Surrogate-model predictions

ML-DFT-HSE06 gives tin hopping between interstitial positions in zircon-type ZrSiO4 (I41/amd) (q=+4) a migration barrier of 1.27 eV.
estimated DFT-r2SCAN predicts that ruthenium hopping between interstitial positions in rhombohedral TaLiO3 (R3c) (q=+1) has a migration barrier of 1.77 eV.
ML-estimated DFT-r2SCAN gives nitrogen hopping between interstitial positions in monoclinic ZrO2 (P21/c) (q=-1) a migration barrier of 2 eV.
surrogate DFT-HSE06 gives Cl migration by the interstitial mechanism in SiC (F-43m) (3C, charge +3) a migration barrier of 2.73 eV.
estimated DFT-r2SCAN predicts that Sb migration by the interstitial mechanism in TiO2 (P42/mnm) (rutile, charge -1) has a migration barrier of 1.17 eV.
ML-DFT-r2SCAN gives diffusion of the S_{O}-V_{O} complex in bixbyite Sc2O3 (Ia-3) (q=0) a migration barrier of 3.07 eV.
estimated DFT-r2SCAN gives La migration by the interstitial mechanism in AlAs (F-43m) (zinc-blende, charge +1) a migration barrier of 1.58 eV.
estimated DFT-HSE06 gives copper hopping between interstitial positions in diamond-cubic C (Fd-3m) (q=-1) a migration barrier of 2.51 eV.
surrogate DFT-HSE06 gives Sn migration by the interstitial mechanism in In2O3 (Ia-3) (bixbyite, charge +2) a migration barrier of 1.36 eV.
ML-predicted DFT-HSE06 predicts that scandium hopping between interstitial positions in garnet Al5Y3O12 (Ia-3d) (q=+1) has a migration barrier of 0.73 eV.
ML-estimated DFT-r2SCAN gives silicon hopping between interstitial positions in hexagonal La2O3 (P-3m1) (q=-2) a migration barrier of 1.15 eV.
ML-DFT-r2SCAN gives lutetium hopping between interstitial positions in zinc-blende ZnS (F-43m) (q=+3) a migration barrier of 1.42 eV.
ML-DFT-r2SCAN gives Co migration by the interstitial mechanism in GeO2 (P3121) (α-quartz, charge +1) a migration barrier of 0.31 eV.
ML-DFT-r2SCAN gives phosphorus hopping between interstitial positions in wurtzite GaN (P63mc) (q=+5) a migration barrier of 2.36 eV.
ML-predicted DFT-HSE06 predicts that diffusion of the K_{Al}-V_{Al} complex in corundum Al2O3 (R-3c) (q=-5) has a migration barrier of 2.58 eV.
surrogate DFT-r2SCAN predicts that S migration by the interstitial mechanism in SiGe (F-43m) (ordered zinc-blende, charge +2) has a migration barrier of 1.36 eV.
ML-DFT-HSE06 gives phosphorus hopping between interstitial positions in ordered crystalline ZnGaInO4 (P2/m) (q=+1) a migration barrier of 1.14 eV.
estimated DFT-r2SCAN predicts that palladium hopping between interstitial positions in zinc-blende ZnTe (F-43m) (q=+1) has a migration barrier of 0.27 eV.
estimated DFT-HSE06 gives vanadium hopping between interstitial positions in fluorite-type CaF2 (Fm-3m) (q=+2) a migration barrier of 2.42 eV.
ML-estimated DFT-r2SCAN predicts that gold hopping between interstitial positions in zinc-blende BAs (F-43m) (q=-1) has a migration barrier of 1.16 eV.
estimated DFT-r2SCAN predicts that diffusion of the As_{Hf}-V_{Hf} complex in polar orthorhombic HfO2 (Pca21) (q=-3) has a migration barrier of 2.9 eV.
ML-DFT-HSE06 predicts that iron hopping between interstitial positions in diamond-cubic Ge (Fd-3m) (q=+3) has a migration barrier of 0.73 eV.
estimated DFT-r2SCAN predicts that diffusion of the Cu_{Ag}-V_{Ag} complex in fcc Ag (Fm-3m) has a migration barrier of 0.63 eV.
surrogate DFT-r2SCAN predicts that copper hopping between interstitial positions in ordered ferroelectric Hf0.5Zr0.5O2 (Pc) (q=+2) has a migration barrier of 1.78 eV.